Rough figures, taken from calculations and perturbed at random

formula, symmetry, case, functional, result
GaAs, F-43m, "B on the Ga site paired with a Ga vacancy [-3], zinc-blende", approximate HSE06, migration barrier (in all three dimensions) 2.92 eV
TiO2, -, "Ca atom at an interstitial site carrying total charge +2, anatase", approximate r2SCAN, activation energy for migration (in all three dimensions) 0.97 eV